Surrogate-model predictions for known or invented materials (not simulated directly).

a triclinic Fr<sub>2</sub>Li<sub>2</sub>SiO<sub>4</sub>(-311) slab (P-1) was studied in ML-r²SCAN, where its surface energy γ equals 0.35 J m⁻².

Ta3Al4N2 (Cmmm) was studied in ML-r²SCAN, where its estimated energy band gap equals 0.00 eV.

monoclinic KSn<sub>3</sub>(VO<sub>4</sub>)(V<sub>2</sub>O<sub>7</sub>) (P2<sub>1</sub>/c) was studied in ML-r2SCAN+U, where its bulk elastic modulus equals 37.4 GPa.

Within ML-r2SCAN+rVV10, trigonal Tl<sub>2</sub>Mo<sub>6</sub>Se<sub>3</sub>S<sub>3</sub> (P-3) is found to have a modulus of rigidity of 21.5 GPa.

Within ML-r2SCAN+rVV10, non-crystalline Ge<sub>0.18</sub>As<sub>0.4</sub>Te<sub>0.42</sub> (remark: a learned potential made the glass) is found to have a Young's modulus (Y) of 22.9 GPa.

The (10-12) surface of Y3MgSn2 (P-31m) was studied in ML-r²SCAN, where its E<sub>ads</sub>(Cl) from r2SCAN equals -3.15 eV.

tetragonal PmCaGe (I4/mmm) was studied in ML-r²SCAN, where its bulk resistivity at room temperature equals 111 uOhm cm.

tetragonal C<sub>12</sub>H<sub>20</sub>S<sub>6</sub> (I4<sub>1</sub>/a) was studied in ML-r2SCAN+rVV10, where its electron band mass equals 2.9 m_e.

monoclinic Ge<sub>2</sub>SiS<sub>6</sub> (C2/c) was studied in ML-DD-r2SCANH with spin-orbit coupling, where its estimated energy band gap equals 3.42 eV.

Within ML-r²SCAN, TiRhGe (P-62m) is found to have a bulk resistivity at room temperature of 153 uOhm cm.

The (10-11) surface of Ta6ON2 (P-31m) was studied in ML-GGA-PBEsol, where its surface energy γ equals 2.83 J m⁻².

tetragonal La<sub>5</sub>Sb<sub>4</sub>Te (I4/m) was studied in ML-r²SCAN, where its bulk resistivity at room temperature equals 27.2 uOhm cm.